At the ML-r2SCAN with HSE06 band edges level, a Cr atom occupying a Sc lattice site in Li2ScIO6 (R3) (remark: further charges may be stable) shows a (−/0) acceptor level above the valence band of 4.17 eV.

According to ML-r²SCAN, an O monovacancy in ordered Hf0.6Zr0.4O2 (P2_1/c) (remark: further charges may be stable) has a (−/0) acceptor level above the valence band of 4.95 eV.

According to ML-HSE06, Pb vacancy in CsPbCuS2 (P2/c) (remark: further charges may be stable) has a (−/0) acceptor level above the valence band of 0.18 eV.

At the ML-HSE06 level, N on Se's site in Al2TeSe2 (I41md) (remark: further charges may be stable) shows a (−/0) acceptor level above the valence band of 0.69 eV.

At the ML-r2SCAN with HSE06 band edges level, a Nb atom occupying a Mo lattice site in La2MoO6 (P2_12_12_1) (remark: further charges may be stable) shows a (−/0) acceptor level above the valence band of 1.09 eV.

According to ML-HSE06, Al on the P site in Ba3AlP3 (Cmce) (remark: further charges may be stable) has a (−/0) acceptor level above the valence band of 1.02 eV.

According to ML-r2SCAN+rVV10 with HSE06 band edges, a native P interstitial in Sr2P3 (P2_1/c) (remark: further charges may be stable) has a (−/0) acceptor level above the valence band of 0.86 eV.

At the ML-r2SCAN+rVV10 with HSE06 band edges level, an Al atom occupying a Si lattice site in Cu2HgSiTe4 (I-42m) (remark: further charges may be stable) shows a (−/0) acceptor level above the valence band of 0.01 eV.

At the ML-r2SCAN with HSE06 band edges level, As on Sn's site in BeSnAs2 (I-42d) (remark: further charges may be stable) shows a (−/0) acceptor level above the valence band of 1.03 eV.

According to ML-DD-RSH-CAM, a P monovacancy in Ca3Al4Zn2As5P3 (P2_1/m) (remark: further charges may be stable) has a (−/0) acceptor level above the valence band of 0.84 eV.

At the ML-PBE0 level, an Al atom occupying a Si lattice site in zircon (ZrSiO4) (remark: further charges may be stable) shows a (−/0) acceptor level above the valence band of 1.08 eV.

According to ML-r2SCAN with HSE06 band edges, a N atom occupying a Se lattice site in olivine-type Mg2SiSe4 (remark: further charges may be stable) has a (−/0) acceptor level above the valence band of 0.43 eV.